Learned estimates of DFT results for possibly hypothetical materials (not calculations)

formula	symmetry	method	result
Y27GeB53	P-6m2	ML-r2SCAN meta-GGA	ωp 2.67 eV
Y2MnGa3	P63/mmc	ML-r2SCAN meta-GGA	ωp 2.56 eV
Hf10TiAgSn4	C2/m	ML-r2SCAN meta-GGA	ωp 2.26 eV
ThPt6Cu6	Immm	ML-r2SCAN meta-GGA	ωp 4.01 eV
PbAl3	Pm-3m	ML-r2SCAN meta-GGA	ωp 9.51 eV
Cr4RuPd	F-43m	ML-r2SCAN meta-GGA	ωp 3.34 eV
VCrAlC	P-3m1	ML-r2SCAN meta-GGA	ωp 2.55 eV
Ba2GdGe2B2PdPt2	Amm2	ML-r2SCAN meta-GGA	ωp 3.06 eV
CaNi4Si2	P42/mnm	ML-r2SCAN meta-GGA	ωp 3.60 eV
La8MnIr24Ga15	Cmm2	ML-r2SCAN meta-GGA	ωp 2.07 eV
TiRh8Be2	C2/m	ML-r2SCAN meta-GGA	ωp 3.34 eV
PdZn2In	Cmcm	ML-r2SCAN meta-GGA	ωp 6.32 eV
Sc14HfY	Amm2	ML-r2SCAN meta-GGA	ωp 1.72 eV
YCrFe4Pt	P4_2/mnm	ML-r2SCAN meta-GGA	ωp 3.02 eV
La5Zn4	C2/m	ML-r2SCAN meta-GGA	ωp 2.36 eV
BaSc4Sn2	Cmmm	ML-r2SCAN meta-GGA	ωp 1.97 eV
Y5Se7	C2/m	ML-r2SCAN+rVV10, from the Fermi surface	average plasma frequency ωp 2.04 eV
Sr4Ti3TaO12	Im-3m	ML-r2SCAN+U	ωp 2.34 eV
Nb2MgSi2	C2/m	ML-r2SCAN meta-GGA	ωp 2.24 eV
LaSPO	P4/nmm	ML-r2SCAN meta-GGA	ωp 3.38 eV
PdAl2Bi	P2_1/m	ML-r2SCAN meta-GGA	ωp 5.33 eV
YPdAuGa	F-43m	ML-r2SCAN meta-GGA	ωp 5.86 eV
Tb6Sc16Zn3Ga3	P2	ML-r2SCAN meta-GGA	ωp 1.21 eV
YPd14Bi	P4/mmm	ML-r2SCAN meta-GGA	ωp 3.35 eV
Ba2CaPt	Cmmm	ML-r2SCAN+rVV10	ωp 2.13 eV
La4Y6SiSn2Se5O2	P2_1/m	ML-r2SCAN meta-GGA	ωp 2.10 eV
In8Si14Bi2IrPt7	P-6m2	ML-r2SCAN meta-GGA	ωp 3.70 eV
HfRhAuZn	I-4m2	ML-PBEsol, from the Fermi surface	average plasma frequency ωp 1.99 eV
SrRhAsF	P4/nmm	ML-r2SCAN meta-GGA	ωp 3.16 eV
NiZnSn	Cmcm	ML-r2SCAN meta-GGA	ωp 5.49 eV
GaNiSnAu3	P21/m	ML-r2SCAN meta-GGA	ωp 5.09 eV
Ca2Ag5In5	Pmmm	ML-r2SCAN meta-GGA	ωp 5.35 eV